The following values are all machine-learning estimates of the named functional's results, rather than calculations or measurements. Some random noise has been added.

At the estimated r2SCAN level, the interface segregation energy (lowest-energy interface site minus semiconductor bulk site) for the F_i defect in the interfacial region of Os/Si(111) (remark: an idealized interface) is -0.2 eV.
Estimated energy of segregation (dopant at the optimal interface site minus dopant in the semiconductor) for NiSi2 on SiGe(001) with a single Se atom replacing Si at the interface (remark: an idealized interface) (estimated r2SCAN): about -1.2 eV.
Estimated r2SCAN dopant segregation energy (best interface site relative to the semiconductor interior, negative if the interface is preferred) for a single Hf interstitial at the interface of Si(110) with an overlayer of Yb (fcc) (remark: an idealized interface): about -3.0 eV.
For the W2B (relaxed from COD 1511333)/Ge(110) heterointerface hosting one N atom in an interstitial position (remark: an idealized interface), the estimated r2SCAN solute segregation energy (energy with the dopant at its preferred interface site less that with it in the semiconductor) is -2.09 eV.
